These calculated values have been blurred a little, so none is exact

approximate HSE06 run on monoclinic HfO2 (space group P21/c), N_O-H_i pair finished: complex binding energy with E_F at mid-gap = 1.22 eV